Calculated results with some random noise added

Task: estimate the approximate HSE06 result for magnesium on the silicon site paired with a vacancy on the silicon site in 4H-SiC [P63mc] (remark: Mg_Si–v_Si(-1) can rearrange into a lower defect; the host may rearrange around Mg_Si–v_Si(-1); Mg_Si–v_Si can rearrange into a lower defect; v_Si can rearrange into a lower defect).
Answer: Fermi-level-dependent binding energy at mid-gap -0.54 eV

Task: estimate the approximate HSE06 result for a vacancy of O next to interstitial H in polar orthorhombic HfO2 [Pca21] (remark: the atom fills the vacancy).
Answer: association energy for v_O(0) + H_i(+1) → v_O–H_i(+1) 3.03 eV